Read every value below as a machine-learned estimate of what the stated method would give, not as a calculation or measurement. Some random noise has been added.

Next is a complex of a vacancy on the Zn sublattice and interstitial vanadium in ZnO (zinc oxide), where estimated HSE06 hybrid DFT puts the binding energy (neutral pair from neutral constituents, > 0 is attractive) at 8.0 eV.
Method: estimated HSE06 hybrid DFT; property: association energy (positive means attraction) for neutral defects; structure: a Si_O-Au_i pair in fluorite cerium dioxide; value: 1.4 eV.
With the estimated HSE06 hybrid DFT functional, the binding energy (positive if they attract) (between neutral defects) for a defect pair of substitutional Nb on the La site and substitutional Cl on the O site in rhombohedral AlLaO3 works out to about 1.23 eV.
Using estimated HSE06 hybrid DFT, we find that the binding energy of the complex (neutral defects, positive if bound) for Al on B's site next to interstitial Sc in h-BN (P63/mmc) is 2.3 eV.
For the complex formed by substitutional P on the O site and substitutional Te on the O site in cubic Sc2O3, the estimated HSE06 hybrid DFT binding energy E_b (positive = bound) for neutral pair from neutral constituents is 1.06 eV.
If you need the pair binding energy (neutral charge states, negative if unbound) for the Ta adatom adjacent to a single Ge atom replacing Te in monolayer MoTe₂, estimated HSE06 hybrid DFT gives about 0.5 eV.
What does estimated HSE06 hybrid DFT give for the pairing energy (neutral pair from neutral constituents, positive if bound) of the Feᵢ-O_Se complex in zinc(II) selenide? 0.5 eV.
This section concerns a defect pair in monolayer MoSe₂ with the O-on-Se substitution next to a single Ru atom replacing Mo, whose pair binding strength (energy by which the neutral pair lies below its separate neutral constituents) in estimated HSE06 hybrid DFT is 0.3 eV.
For Se on S's site next to interstitial Ni in 2H-MoS2 (P63/mmc), the binding energy (positive if they attract) (between neutral defects) at the estimated HSE06 hybrid DFT level of theory is 0.1 eV.
Estimated HSE06 hybrid DFT puts the binding energy (positive if they attract) (between neutral defects) for Mg on B's site next to P on B's site in h-BN (P63/mmc) at 4.9 eV.
Method: estimated HSE06 hybrid DFT; property: binding energy of the complex for neutral defects (isolated defects minus complex); structure: the Sc_La-Cu_i associate in hexagonal lanthanum oxide (P-3m1); value: about 0.93 eV.
